* trigonal SmPdFrF6 (samarium palladium francium fluoride) (P312, no. 149): ML-r2SCAN meta-GGA electron mass m* in the basal (ab) plane 33 m₀